Machine-learning estimates, not calculations

* cubic ZnS, Sr_Zn-Zn_i pair: ML-predicted HSE06 binding energy with the Fermi level at the conduction band's bottom 0.26 eV
* HfO2 (Pca21), interstitial N paired with P substituting for Hf at nearest-neighbour distance: ML-HSE06 binding energy (positive if they attract) (P_Hf(+1) + N_i(+1) → P_Hf–N_i(+2)) 1.14 eV
* cubic GaAs, Ta substituting for Ga immediately neighbouring substitutional Lu on the Ga site: ML-predicted HSE06 reaction energy gain for Lu_Ga(0) + Ta_Ga(+1) → Lu_Ga–Ta_Ga(+1) 0.09 eV
* beta-Si3N4, I on the N sublattice immediately neighbouring Ge on the Si sublattice: ML-HSE06 stabilization energy of the pair in Ge_Si(0) + I_N(+2) → Ge_Si–I_N(+2) 0.1 eV
* cubic Y2O3 (Ia-3), interstitial N next to S occupying one O site: estimated HSE06 energy released by the reaction S_O(0) + N_i(+2) → S_O–N_i(+2) 0.98 eV
* 4H-SiC, complex of Bi at a C site and a Na_i interstitial: ML-HSE06 energy gain upon Bi_C(+1) + Na_i(+1) → Bi_C–Na_i(+2) -0.07 eV
* wurtzite AlN, interstitial H paired with one Be atom in an interstitial position at nearest-neighbour distance: estimated HSE06 binding energy evaluated at the conduction band's bottom 0.34 eV
* rutile SnO2 (P42/mnm), complex of a Na atom occupying a Sn site and interstitial H: surrogate HSE06 binding energy in the neutral charge state 3.49 eV
* diamond, complex of B substituting for C and a single Li interstitial at nearest-neighbour separation: estimated HSE06 binding energy (positive if they attract) (B_C(-1) + Li_i(+1) → B_C–Li_i(0)) 1.53 eV
* fluorite CaF2, In on Ca's site next to Si on Ca's site: ML-predicted HSE06 binding energy (positive if they attract) (In_Ca(-1) + Si_Ca(-2) → In_Ca–Si_Ca(-3)) 0.6 eV
* sinoite (Si2N2O), S on O's site next to Zr on Si's site: estimated HSE06 binding energy, neutral complex from neutral partners 0.31 eV
* α-Al2O3 (R-3c), In_Al-Sr_Al pair: ML-predicted HSE06 binding energy of the complex formed via In_Al(0) + Sr_Al(+1) → In_Al–Sr_Al(+1) 0.21 eV
* hafnon, HfSiO4, silicon on the hafnium site next to a Ni_i interstitial: ML-HSE06 binding energy evaluated at the valence band's top 0.67 eV
* wurtzite ZnO (P63mc), B on Zn's site next to P on O's site: ML-predicted HSE06 charge-neutral pair binding energy 2.51 eV
* quartz-type GeO2, Cd on Ge's site next to Cl on O's site: ML-predicted HSE06 stabilization energy of the pair in Cd_Ge(0) + Cl_O(+1) → Cd_Ge–Cl_O(+1) 1.4 eV
* α-Ge, V_Ge-K_i complex: ML-predicted HSE06 binding energy associated with v_Ge(-1) + K_i(+1) → v_Ge–K_i(0) 0.93 eV